Estimates from a network trained on simulations for known or invented materials

Q: What does ML-r²SCAN give for a-(SiO2)0.83(Y2O3)0.129(Ta2O5)0.041 (remark: a learned potential made the glass)?
A: The formation energy is -3.09 eV atom⁻¹.

Q: What does ML-r2SCAN+D3 give for amorphous Si21As15Se64 (remark: a learned potential made the glass)?
A: The formation energy is -0.26 eV atom⁻¹.

Task: estimate the ML-r²SCAN result for a-(SiO2)0.457(MgO)0.4(Sc2O3)0.143 (remark: a learned potential made the glass).
Answer: formation energy -3.13 eV atom⁻¹

Task: estimate the ML-r²SCAN result for a-(SiO2)0.765(Y2O3)0.16(Sc2O3)0.074 (remark: a learned potential made the glass).
Answer: formation energy -3.23 eV atom⁻¹